# Approximate values from a learned model for known or invented materials

Q: What does an ML model of a dielectric-dependent hybrid+SOC give for LaAl0.75Lu0.25O3/KTa0.75Nb0.25O3, pseudomorphic on Ba0.5Pb0.5Zr0.5Ge0.5O3(001) (remark: this method failed a lab check)?
A: The valence band offset (first layer relative to the second layer) is 0.16 eV.

Q: What does an ML model of a dielectric-dependent hybrid+SOC give for Ba0.5Pb0.5HfO3/BiLuO3, pseudomorphic on PbSnO3(001) (remark: this method failed a lab check)?
A: The valence band offset (first layer relative to the second layer) is -0.57 eV.

Q: What does an ML model of a dielectric-dependent hybrid+SOC give for lead metastannate/LaSc0.75In0.25O3, pseudomorphic on NdScO3(001) (remark: this method failed a lab check)?
A: The valence band offset (first layer relative to the second layer) is 0.58 eV.

Task: estimate the ML model of a dielectric-dependent hybrid+SOC result for BaHf0.5Ti0.5O3/Sr0.5Pb0.5TiO3, pseudomorphic on BaSn0.5Ti0.5O3(001) (remark: this method failed a lab check).
Answer: valence band offset (first layer relative to the second layer) -0.99 eV

Task: estimate the ML model of a dielectric-dependent hybrid+SOC result for silver niobate/lead metastannate, pseudomorphic on Y0.5Bi0.5ScO3(001) (remark: this method failed a lab check).
Answer: valence band offset (first layer relative to the second layer) 0.25 eV

Task: estimate the ML model of a dielectric-dependent hybrid+SOC result for β-Ga2O3/β-Al1.25In0.5Ga0.25O3, pseudomorphic on β-In0.5Ga1.5O3(001) (remark: this method failed a lab check).
Answer: valence band offset (first layer relative to the second layer) 0.24 eV

Q: What does an ML model of a dielectric-dependent hybrid+SOC give for strontium stannate/LaIn0.25Y0.75O3, pseudomorphic on SrSn0.25Ti0.75O3(001) (remark: this method failed a lab check)?
A: The valence band offset (first layer relative to the second layer) is -0.80 eV.

Q: What does an ML model of a dielectric-dependent hybrid+SOC give for silver niobate/lanthanum gallate, pseudomorphic on SrTiO3(001) (remark: this method failed a lab check)?
A: The valence band offset (first layer relative to the second layer) is 1.02 eV.

Task: estimate the ML model of a dielectric-dependent hybrid+SOC result for PbHfO3/K0.5Na0.5Ta0.25Nb0.75O3 on PrScO3(001) (remark: this method failed a lab check).
Answer: valence band offset (first layer relative to the second layer) 0.70 eV

Q: What does an ML model of a dielectric-dependent hybrid+SOC give for lanthanum scandate/PbZr0.25Ti0.75O3, pseudomorphic on K0.5Na0.5Ta0.5Sb0.5O3(001) (remark: this method failed a lab check)?
A: The valence band offset (first layer relative to the second layer) is -0.96 eV.

Q: What does an ML model of a dielectric-dependent hybrid+SOC give for SrHf0.25Sn0.75O3/lanthanum gallate, pseudomorphic on Sr0.5Pb0.5TiO3(001) (remark: this method failed a lab check)?
A: The valence band offset (first layer relative to the second layer) is -0.59 eV.

Task: estimate the ML model of a dielectric-dependent hybrid+SOC result for gadolinium aluminate/lead titanate, pseudomorphic on La0.5Bi0.5ScO3(001) (remark: this method failed a lab check).
Answer: valence band offset (first layer relative to the second layer) -1.09 eV

Task: estimate the ML model of a dielectric-dependent hybrid+SOC result for β-In0.5Ga1.5O3/β-Al0.75In0.25GaO3, pseudomorphic on β-Al0.75In0.5Ga0.75O3(−201) (remark: this method failed a lab check).
Answer: valence band offset (first layer relative to the second layer) 0.21 eV

Q: What does an ML model of a dielectric-dependent hybrid+SOC give for β-In0.5Ga1.5O3/β-Al0.25In0.25Ga1.5O3, pseudomorphic on β-Ga2O3(010) (remark: this method failed a lab check)?
A: The valence band offset (first layer relative to the second layer) is 0.03 eV.

Task: estimate the ML model of a dielectric-dependent hybrid+SOC result for lanthanum scandate/LaAl0.25Sc0.75O3, pseudomorphic on PrScO3(001) (remark: this method failed a lab check).
Answer: valence band offset (first layer relative to the second layer) -0.04 eV

Task: estimate the ML model of a dielectric-dependent hybrid+SOC result for β-Al0.75In0.25GaO3/β-Al1.25Ga0.75O3 on β-Al0.25Ga1.75O3(−201) (remark: this method failed a lab check).
Answer: valence band offset (first layer relative to the second layer) 0.36 eV